Machine-learning estimates for known or invented materials (not simulated directly):

Calculations on Al9Nb2Y3 (Immm, #71) with ML-r2SCAN yield a ħω_p of 2.38 eV.
With an ML model of the study of adsorption in HSE06+D4 (starting from r2SCAN+rVV10's structures), we obtain for the (011) surface of Al2Au3Cu (Imma, #74) a HSE06-D4 adsorption energy of CO of -0.61 eV.
With ML-r2SCAN, we obtain for RuTa3 (Immm, #71) a ħω_p of 5.35 eV.
Calculations on Pmn21 Cu2MgSiS4(010) on F-43m CdS(110) with ML-r2SCAN+rVV10 with HSE06 band edges yield a valence band offset (Cu2MgSiS4 relative to CdS) of 0.73 eV.
Calculations on Hf3Ir5Nb2Ni5Zn5 (P2/m, #10) with ML-r2SCAN yield a ħω_p of 2.81 eV.
With an ML model of a learned potential, we obtain for non-crystalline Ga9Ge7Te19S65 (at.%) a density of 3.31 g/cm³.
Calculations on Co3Ir deposited on HfO2 with ML-r2SCAN (remark: a learned potential made the glass) yield a W_sep (unrelaxed) of 2.16 J/m2.
Calculations on a film of B2 NdCd(100) on α-CaF2(110) with ML-r2SCAN+rVV10 with HSE06 band edges (remark: this method failed a lab check; 4f levels left out) yield a ΦBn of 1.45 eV.
Calculations on the (10-11) surface of Sc2RbSe (P63/mmc) with ML-r2SCAN+rVV10 yield a vacuum work function of 2.54 eV.
With ML-r2SCAN, we obtain for Ge3HfO8 (Cmmm, #65) (temperature: 300) a mean κ_lat at room temperature with no phonon–isotope scattering (r2SCAN phonon BTE) of 20.2 W m-1 K-1.
With ML-r2SCAN, we obtain for Va_P[0] in CdPSbSn (Cc, #9) (P-rich) a formation enthalpy of 1.61 eV.
With ML-r2SCAN, we obtain for DyMg2Rh3 (P-3m1, #164) a shear modulus of elasticity of 56 GPa.